Formula & Symmetry & Theory & Resistivity times mean free path [×10⁻¹⁶ Ω m²] \\
\hline
nickel platinum germanide (Ni$_3$PtGe$_4$) & Pmm2 & ML-r²SCAN & 13.9 \\
Tm-Au-Pd compound TmAu$_3$Pd$_3$ & R$\bar{3}$ & ML-r²SCAN & 18.6 \\
scandium aluminum indium silicide (Sc$_8$Al$_3$In$_2$Si$_3$) & C2/m & ML-r²SCAN & 29.2 \\
Y12NbSi3B3 & Pm-3m & ML-r²SCAN & 41.5 \\
TaZn2Ga4 & I4/mmm & ML-r²SCAN & 11.7 \\
Ba-Co-In compound Ba$_8$CoIn$_2$ & C2/m & ML-r²SCAN & 67 \\
Ca-Zn-Al compound Ca$_3$Zn$_2$Al$_9$ & Immm & ML-r²SCAN & 18.0 \\
Li-Sm-Ni compound LiSm$_2$Ni$_2$ & P4/mbm & ML-r²SCAN & 18.4 \\
SrPt2Si & P6222 & ML-r²SCAN & 29.3 \\
Y-Sc-Ru compound YSc$_3$Ru$_2$ & P4/mmm & ML-r²SCAN & 14.8 \\
vanadium iridium germanide (V$_6$IrGe) & Pm$\bar{3}$ & ML-r²SCAN & 12.9 \\
Zr-Nb-Pt compound Zr$_6$NbPt$_2$ & C2/m & ML-r²SCAN & 15.1 \\
Sr-Zn compound SrZn$_6$ & Fm$\bar{3}$m & ML-r²SCAN & 17.6 \\
Ba-Mg-Ir-Au compound BaMgIrAu & R3m & ML-r²SCAN & 23.9 \\
magnesium niobium nitride (MgNb$_{35}$N$_{18}$) & Cm & ML-r²SCAN & 23.3 \\
Ca2Pd3AlSn4 & P4mm & ML-r²SCAN & 14.9 \\